Estimates from a network trained on simulations for materials that may not exist

- BaCaAl2 (Cmcm): ML-DFT (r2SCAN) real part of the dielectric function at 633 nm -3.0
- Ag2 Al1 Y3 (P4/mmm, No. 123): ML-DFT (r2SCAN) real part of the dielectric function at 633 nm -3.9